Estimates from a network trained on simulations for possibly hypothetical materials (not first-principles results).

With ML-DFT-r2SCAN, we obtain for amorphous bismuth-tungsten-silicon (63 at.% Bi, 22 at.% W and 15 at.% Si) (remark: a learned potential made the glass) a density of 9.3 g/cm³.
With ML-r²SCAN+rVV10, we obtain for melt-quenched amorphous germanium-antimony-tellurium-sulfur (31 at.% Ge, 16 at.% Sb, 10 at.% Te and 43 at.% S) (remark: a learned potential made the glass) a density of 4.2 g/cm³.
With ML-r²SCAN+rVV10, we obtain for melt-quenched amorphous In18.3Sr12.3B11.9O57.5 (remark: a learned potential made the glass) a density of 5.1 g/cm³.
With ML-DFT-r2SCAN, we obtain for amorphous iron-hafnium-chromium (83 at.% Fe, 13 at.% Hf and 4 at.% Cr) (remark: a learned potential made the glass) a density of 9.0 g/cm³.
Calculations on melt-quenched amorphous Si19.4Mg6.9Al5.5Ti4.8O63.4 with ML-r²SCAN+rVV10 (remark: a learned potential made the glass) yield a density of 2.7 g/cm³.
With ML-r²SCAN+rVV10, we obtain for amorphous Si68B32 oxynitride with 28% N (remark: a learned potential made the glass) a density of 2.3 g/cm³.
Calculations on melt-quenched amorphous tantalum-aluminum-sulfur (77 at.% Ta, 14 at.% Al and 9 at.% S) with ML-r²SCAN+rVV10 (remark: a learned potential made the glass) yield a density of 13.9 g/cm³.
With ML-r²SCAN+rVV10, we obtain for melt-quenched amorphous Bi22.6Zr14.5O62.9 (remark: a learned potential made the glass) a density of 7.4 g/cm³.
Calculations on melt-quenched amorphous IGTO (Sn:In:Ga = 67:19:14) with ML-r²SCAN+rVV10 (remark: a learned potential made the glass) yield a density of 6.5 g/cm³.
Calculations on melt-quenched amorphous indium-germanium-selenium (16 at.% In, 32 at.% Ge and 52 at.% Se) with ML-r²SCAN+rVV10 (remark: a learned potential made the glass) yield a density of 5.1 g/cm³.
Calculations on melt-quenched amorphous antimony-tellurium-selenium (7 at.% Sb, 33 at.% Te and 60 at.% Se) with ML-r²SCAN+rVV10 (remark: a learned potential made the glass) yield a density of 5.0 g/cm³.
With ML-DFT-r2SCAN, we obtain for amorphous Co66Zr10Mg12Fe12 (remark: a learned potential made the glass) a density of 7.4 g/cm³.
With ML-r²SCAN+rVV10, we obtain for amorphous Sb20As60Se20 (remark: a learned potential made the glass) a density of 5.1 g/cm³.
Calculations on amorphous Sn85Mg15 oxide with ML-r²SCAN+rVV10 (remark: a learned potential made the glass) yield a density of 6.2 g/cm³.
Calculations on melt-quenched amorphous Ga30.8Hf7.7O61.5 with ML-r²SCAN+rVV10 (remark: a learned potential made the glass) yield a density of 6.2 g/cm³.
With ML-r²SCAN+rVV10, we obtain for melt-quenched amorphous germanium-phosphorus-tellurium-selenium (14 at.% Ge, 64 at.% P, 20 at.% Te and 2 at.% Se) (remark: a learned potential made the glass) a density of 3.9 g/cm³.
With ML-r²SCAN+rVV10, we obtain for melt-quenched amorphous Zr22.4Ga9.8Si2.8O65 (remark: a learned potential made the glass) a density of 5.1 g/cm³.
With ML-r²SCAN+rVV10, we obtain for melt-quenched amorphous Si18Zr15.3O66.7 (remark: a learned potential made the glass) a density of 3.6 g/cm³.
With ML-r²SCAN+rVV10, we obtain for melt-quenched amorphous Al26.8Zn16.5O56.7 (remark: a learned potential made the glass) a density of 3.9 g/cm³.
With ML-r²SCAN+rVV10, we obtain for melt-quenched amorphous Zr25.4Ta6.8O67.8 (remark: a learned potential made the glass) a density of 6.2 g/cm³.
With ML-r²SCAN+rVV10, we obtain for melt-quenched amorphous aluminum-antimony-tellurium (35 at.% Al, 29 at.% Sb and 36 at.% Te) (remark: a learned potential made the glass) a density of 5.0 g/cm³.
Calculations on melt-quenched amorphous Hf17.3Mg8.9Si7.3Ta5O43N18.4 with ML-r²SCAN+rVV10 (remark: a learned potential made the glass) yield a density of 7.3 g/cm³.
Calculations on melt-quenched amorphous La13.5Si11.7Hf10.3O64.4 with ML-r²SCAN+rVV10 (remark: a learned potential made the glass) yield a density of 6.0 g/cm³.
Calculations on amorphous Hf64N22Ni8Ti6 oxide with ML-r²SCAN+rVV10 (remark: a learned potential made the glass) yield a density of 7.9 g/cm³.
With ML-r²SCAN+rVV10, we obtain for melt-quenched amorphous In28.8Al7.6Ga3.6O60 (remark: a learned potential made the glass) a density of 6.2 g/cm³.
Calculations on melt-quenched amorphous Zn24Sn10.7Si6.6O58.7 with ML-r²SCAN+rVV10 (remark: a learned potential made the glass) yield a density of 5.4 g/cm³.
With ML-r²SCAN+rVV10, we obtain for melt-quenched amorphous Si17.8Ba15.8Ti5O61.4 (remark: a learned potential made the glass) a density of 4.0 g/cm³.
With ML-r²SCAN+rVV10, we obtain for melt-quenched amorphous Hf13.1Ga12.3Bi10.5In1.5O62.6 (remark: a learned potential made the glass) a density of 7.9 g/cm³.
Calculations on amorphous Te81Hf13Ti6 oxide with ML-r²SCAN+rVV10 (remark: a learned potential made the glass) yield a density of 5.8 g/cm³.
With ML-DFT-r2SCAN, we obtain for amorphous Cu84Co11P5 (remark: a learned potential made the glass) a density of 8.7 g/cm³.
Calculations on melt-quenched amorphous Ta14.8Ti11.9Ba6.3O67.1 with ML-r²SCAN+rVV10 (remark: a learned potential made the glass) yield a density of 6.1 g/cm³.
Calculations on melt-quenched amorphous La18.2Bi13.9Zr6.6O61.3 with ML-r²SCAN+rVV10 (remark: a learned potential made the glass) yield a density of 6.9 g/cm³.